| Compound | Space group | Functional | Result |
|---|---|---|---|
| Lu2O8PV | I-4m2 | ML-r2SCAN | piezoelectric coefficient d_33 maximized over crystal orientation 1.4 pC/N |
| CsTmCuCl6 | C2 | ML-r2SCAN+rVV10 | hole DOS effective mass 8.7 mₑ |
| BaCdO6Se2 | R-3 | ML-r2SCAN | κ_ph,min 0.684 W/m·K |
| AuBa6In2 | P21/c | ML-r2SCAN | cohesive energy per atom 2.69 eV atom⁻¹ |